Rough figures, taken from calculations and perturbed at random

Zn_Ga–F_i in gallium nitride (GaN) was studied in approximate HSE06 (remark: Zn_Ga–F_i(+1) can rearrange into a lower defect; Zn_Ga–F_i can rearrange into a lower defect; F_i can rearrange into a lower defect), where its binding energy (Zn_Ga× + F_i• → (Zn_Ga-F_i)•, energy cost of separating the pair) equals 0.68 eV.
Al_Hf–La_Hf in monoclinic hafnium zirconium oxide (HfZrO4) [#7] (alloy in an ordered configuration) was studied in approximate HSE06 (remark: the host may rearrange around Al_Hf–La_Hf(+2); the host may rearrange around Al_Hf(+1); the host may rearrange around La_Hf(+1)), where its binding energy (Al_Hf• + La_Hf• → (Al_Hf-La_Hf)••, energy cost of separating the pair) equals 1.2 eV.
La on Hf's site next to Si on Hf's site in HfSiO4 [I41/amd] was studied in approximate HSE06, where its binding energy (La_Hf′ + Si_Hf• → (La_Hf-Si_Hf)×, energy cost of separating the pair) equals 0.34 eV.
Within approximate HSE06, F on O's site next to a vacancy of O in alpha-quartz GeO2 [P3121] is found to have a binding energy (F_O′ + V_O× → (F_O-V_O)′, energy cost of separating the pair) of 0.43 eV.
N_O–Ta_Sn in cassiterite (SnO2) was studied in approximate HSE06 (remark: N_O–Ta_Sn(+6) may not be converged; the host may rearrange around N_O–Ta_Sn(+6); N_O(+5) can rearrange into a lower defect; N_O(+5) may not be converged; the host may rearrange around N_O(+5)), where its binding energy (N_O••••• + Ta_Sn• → (N_O-Ta_Sn)••••••, energy cost of separating the pair) equals -0.1 eV.
Within approximate HSE06, Al_In–Zn_In in bixbyite In2O3 is found to have a binding energy (Al_In× + Zn_In′ → (Al_In-Zn_In)′, energy cost of separating the pair) of -0.45 eV.
Within approximate HSE06, V_O–V_O in tetragonal SrTiO3 [#140] (remark: sensitive to the host's soft mode; the perfect host can distort, which the reference lacks; v_O–v_O(+4) may not be converged) is found to have a binding energy (V_O•• + V_O•• → (V_O-V_O)••••, energy cost of separating the pair) of -0.3 eV.
Zn_Ga–V_Ga in gallium arsenide (GaAs) was studied in approximate HSE06 (remark: Zn_Ga–v_Ga(0) can rearrange into a lower defect; the host may rearrange around Zn_Ga–v_Ga(0); Zn_Ga–v_Ga can rearrange into a lower defect; v_Ga can rearrange into a lower defect), where its binding energy (Zn_Ga′ + V_Ga× + h⁺ → (Zn_Ga-V_Ga)×, energy cost of separating the pair) equals -0.03 eV.
Within approximate HSE06, B_Si–Ti_Si in beta-Si3N4 is found to have a binding energy (neutral defects, energy cost of separating the pair) of 0.27 eV.
Within approximate HSE06, B_Si–N_O in α-quartz SiO2 is found to have a binding energy (B_Si× + N_O• → (B_Si-N_O)•, energy cost of separating the pair) of 2.98 eV.
Within approximate HSE06, Mg_B–O_N in cubic BN [#216] is found to have a binding energy (Fermi level at the valence band maximum, energy cost of separating the pair) of 0.63 eV.
Lu on Hf's site next to Sr on Hf's site in monoclinic HfO2 [P21/c] was studied in approximate HSE06 (remark: the host may rearrange around Lu_Hf–Sr_Hf(+2); the host may rearrange around Sr_Hf(+2)), where its binding energy (Fermi level at the host's own trapped hole's level, energy cost of separating the pair) equals 0.13 eV.
Ge_Zr–V_O in monoclinic ZrO2 [#14] was studied in approximate HSE06, where its binding energy (Ge_Zr× + V_O•• → (Ge_Zr-V_O)••, energy cost of separating the pair) equals 0.68 eV.
Within approximate HSE06, substitutional vanadium on the Si site next to the Si vacancy in 4H-SiC (remark: vanadium_Si–v_Si(0) can rearrange into a lower defect; vanadium_Si–v_Si can rearrange into a lower defect; v_Si can rearrange into a lower defect) is found to have a binding energy (vanadium_Si× + V_Si× → (vanadium_Si-V_Si)×, energy cost of separating the pair) of 0.84 eV.
Within approximate HSE06, Ga on Al's site next to Y on Al's site in wurtzite AlN [P63mc] is found to have a binding energy (Fermi level in the middle of the gap, energy cost of separating the pair) of 0.01 eV.
B_Ge–S_Ge in Ge was studied in approximate HSE06, where its binding energy (neutral defects, energy cost of separating the pair) equals 0.67 eV.